ML estimates for possibly hypothetical materials.

When the interface of ZnS0.1875Te0.8125 with In0.8125Al0.1875As0.4375P0.5625 (substrate: InAs0.6875P0.3125(110)) is calculated with ML-HSE06 + spin-orbit coupling, the estimated band gap E_g of ZnS0.1875Te0.8125 is 1.7 eV.

We ran ML-HSE06 + spin-orbit coupling on the interface of In0.8125Ga0.1875As0.8125P0.1875 with MgS0.0625Se0.9375 (substrate: InP(001)) and found that its estimated band gap E_g of In0.8125Ga0.1875As0.8125P0.1875 is 0.6 eV.

When the interface of In0.6875Ga0.3125As0.3125P0.6875 with GaAs0.9375P0.0625 (substrate: InP(110)) is calculated with ML-HSE06 + spin-orbit coupling, the estimated band gap E_g of In0.6875Ga0.3125As0.3125P0.6875 is 1.1 eV.

When Zn0.4375Mg0.5625S0.6875Te0.3125/ZnSe on GaAs(001) is calculated with ML-HSE06 + spin-orbit coupling, the estimated band gap E_g of Zn0.4375Mg0.5625S0.6875Te0.3125 is 2.4 eV.

We ran ML-HSE06 + spin-orbit coupling on the interface of InAs with In0.9375Al0.0625P (substrate: AlSb(001)) and found that its estimated band gap E_g of InAs is 0.21 eV.

We ran ML-HSE06 + spin-orbit coupling on InP/Al0.4375Ga0.5625As on GaAs(001) and found that its estimated band gap E_g of InP is 1.4 eV.

When In0.5Al0.1875Ga0.3125As/In0.375Al0.625As on InP(001) is calculated with ML-HSE06 + spin-orbit coupling, the estimated band gap E_g of In0.5Al0.1875Ga0.3125As is 0.9 eV.

We ran ML-HSE06 + spin-orbit coupling on the interface of In0.1875Al0.8125N with Al0.5625Ga0.4375N (substrate: ZnO(0001)) and found that its estimated band gap E_g of In0.1875Al0.8125N is 3.8 eV.

When the interface of In0.5625Al0.4375P with ZnSe0.8125Te0.1875 (substrate: ZnSe(001)) is calculated with ML-HSE06 + spin-orbit coupling, the estimated band gap E_g of In0.5625Al0.4375P is 2.2 eV.

We ran ML-HSE06 + spin-orbit coupling on In0.4375Ga0.5625Sb/In0.3125Al0.6875Sb on In0.25Al0.75Sb(001) and found that its estimated band gap E_g of In0.4375Ga0.5625Sb is 0.25 eV.

When the interface of In0.1875Ga0.8125As with CdS0.6875Se0.3125 (substrate: Zn0.625Cd0.375Se(001)) is calculated with ML-HSE06 + spin-orbit coupling, the estimated band gap E_g of In0.1875Ga0.8125As is 0.8 eV.

When the interface of In0.0625Ga0.9375P with AlAs (substrate: GaAs0.375P0.625(001)) is calculated with ML-HSE06 + spin-orbit coupling, the estimated band gap E_g of In0.0625Ga0.9375P is 2.1 eV.

When the interface of AlAs0.25P0.75 with In0.3125Ga0.6875As0.9375P0.0625 (substrate: GaAs(110)) is calculated with ML-HSE06 + spin-orbit coupling, the estimated band gap E_g of AlAs0.25P0.75 is 2.0 eV.

We ran ML-HSE06 + spin-orbit coupling on the interface of In0.1875Al0.125Ga0.6875As with Zn0.375Mg0.625S0.875Se0.125 (substrate: GaAs(001)) and found that its estimated band gap E_g of In0.1875Al0.125Ga0.6875As is 1.2 eV.

When the interface of In0.625Ga0.375As0.6875P0.3125 with In0.625Al0.375As (substrate: InP(001)) is calculated with ML-HSE06 + spin-orbit coupling, the estimated band gap E_g of In0.625Ga0.375As0.6875P0.3125 is 0.8 eV.

When Hg0.1875Mg0.8125S/Hg0.1875Zn0.8125Se on Hg0.125Mg0.875S(001) is calculated with ML-HSE06 + spin-orbit coupling, the estimated band gap E_g of Hg0.1875Mg0.8125S is 3.2 eV.

When Al0.0625Ga0.9375As/Hg0.3125Zn0.6875S on Si0.5Ge0.5(001) is calculated with ML-HSE06 + spin-orbit coupling, the estimated band gap E_g of Al0.0625Ga0.9375As is 1.4 eV.

We ran ML-HSE06 + spin-orbit coupling on the interface of GaSb with InAs0.25P0.5Sb0.25 (substrate: InP(001)) and found that its estimated band gap E_g of GaSb is 0.7 eV.

We ran ML-HSE06 + spin-orbit coupling on In0.8125Ga0.1875P/In0.875Al0.125As on AlAs0.625Sb0.375(001) and found that its estimated band gap E_g of In0.8125Ga0.1875P is 1.4 eV.

When the interface of AlAs0.375P0.625 with In0.125Al0.0625Ga0.8125As (substrate: GaAs(001)) is calculated with ML-HSE06 + spin-orbit coupling, the estimated band gap E_g of AlAs0.375P0.625 is 1.9 eV.

We ran ML-HSE06 + spin-orbit coupling on InAs0.875P0.125/In0.375Al0.625As on GaAs(001) and found that its estimated band gap E_g of InAs0.875P0.125 is 0.46 eV.

We ran ML-HSE06 + spin-orbit coupling on the interface of In0.25Ga0.75As0.3125Sb0.6875 with In0.75Al0.25P (substrate: InAs(110)) and found that its estimated band gap E_g of In0.25Ga0.75As0.3125Sb0.6875 is 0.30 eV.

When the interface of ZnS0.75Se0.25 with ZnS0.5Te0.5 (substrate: InP(001)) is calculated with ML-HSE06 + spin-orbit coupling, the estimated band gap E_g of ZnS0.75Se0.25 is 2.0 eV.

When the interface of Ge with Al0.1875Ga0.8125As (substrate: GaAs(001)) is calculated with ML-HSE06 + spin-orbit coupling, the estimated band gap E_g of Ge is 0.7 eV.